| Formula | Symmetry | System | Method | Remark | Result |
|---|---|---|---|---|---|
| amorphous Hf82Si11Ti7 oxynitride with 28% N | - | - | ML-r2SCAN+rVV10 | a learned potential made the glass | ρ 8.76 g/cc |
| SrV2O6 | Pbam | - | ML-DFT (r2SCAN) | without LO-TO splitting | maximum zone-center phonon frequency (no LO-TO splitting) 954 cm^-1 |
| Sr3MgSi3Ge8(01-1) | P-1 | - | ML-DFT (r2SCAN) | - | valence band maximum below the vacuum level 3.82 eV |
| CsInSb3As(001) | Pnma | - | ML-DFT (r2SCAN) | - | surface energy per unit area 0.25 J/m^2 |
| K2OsO4 | Pbam | O self-interstitial (O(i)), growth conditions giving the lowest defect formation energy | ML-r2SCAN with HSE06 band edges | further charges may be stable | ΔH_f (E_F = E_VBM + E_g/2) 1.54 eV |
| interface between Mg0.6Tb0.4O1.2 and Si | - | - | ML-r2SCAN with hybrid band edges | a learned potential made the glass; this method failed a lab check; 4f levels left out | conduction band offset of the insulator with respect to the semiconductor 1.53 eV |
| Ba3BAsO7(102) | Pnma | from the bulk band edges | ML-hybrid DFT (HSE06) | - | valence band maximum below the vacuum level 5.32 eV |
| KMgBi | Pnma | neutral Bi vacancy (V(Bi)), under bismuth-rich conditions | ML-DFT (r2SCAN) | - | defect formation enthalpy ΔH_f 3.08 eV |